These calculated values have been blurred a little, so none is exact

monoclinic HfO2, N_O substitutional defect directly beside Lu on the Hf sublattice by approximate HSE06 (remark: the host may rearrange around Lu_Hf–N_O(+5); Lu_Hf–N_O(+5) may not be converged; the host may rearrange around Lu_Hf–N_O(+4)) → energy of the +5/+4 transition above the valence band top 0.6 eV
corundum (Al2O3), C on O's site next to Zr on Al's site by approximate HSE06 → thermodynamic +2/+1 level above the valence band 2.43 eV
4H-SiC, nearest-neighbour pair of Be at a site normally held by Si and B on the C sublattice by approximate HSE06 (remark: B_C–Be_Si can rearrange into a lower defect) → transition level above valence band (-1/-2) 1.92 eV